Formula & Method & Ideal work of separation (unrelaxed) [J/m²] \\
\hline
HfSe2 monolayer/Ir (100) interface & ML-r2SCAN+rVV10 & 1.54 \\
MoSi2N4 monolayer/TaC (100) interface & ML-r2SCAN+rVV10 & 0.48 \\
SnS monolayer/Cu (110) interface & ML-r2SCAN+rVV10 & 1.42 \\
BiOCl monolayer/Pt3Sn (111) interface & ML-r2SCAN+rVV10 & 0.34 \\
WSi2N4 monolayer/1T-TaSe2 interface & ML-r2SCAN+rVV10 & 0.31 \\
Bi2Se3 monolayer/AuAl2 (111) interface & ML-r2SCAN+rVV10 & 0.94 \\
arsenene monolayer/Mo (110) interface & ML-r2SCAN+rVV10 & 2.06 \\
PdSe2 monolayer/Pt (110) interface & ML-r2SCAN+rVV10 & 2.01 \\
monolayer SnSe on TaC(100) & ML-r2SCAN+rVV10 & 0.85 \\
monolayer PtS2 on Sn(101) & ML-r2SCAN+rVV10 & 0.48 \\
antimonene monolayer/CoSi2 (110) interface & ML-r2SCAN+rVV10 & 1.36 \\
GeS monolayer/In (001) interface & ML-r2SCAN+rVV10 & 0.46 \\